Cs2NaErCl6 (Fm-3m), interstitial Cl, in the growth that favours it most / ML-r2SCAN+rVV10 with HSE06 band edges (remark: further charges may be stable) / formation energy with Fermi level in mid gap 0.99 eV
CuZn (110)/LaScO3 (010) interface / ML-r2SCAN+rVV10 with HSE06 band edges / electron barrier 3.01 eV
interface of Ga0.125In0.875As with In0.75Al0.25As0.25P0.75 on GaAs(001) / ML-HSE06 + spin-orbit coupling (remark: this method failed a lab check) / electron barrier from the first layer into the second 0.69 eV
triclinic C6H6NiNO3P (P-1) / ML-r2SCAN+rVV10 / electron effective mass 9.9 electron masses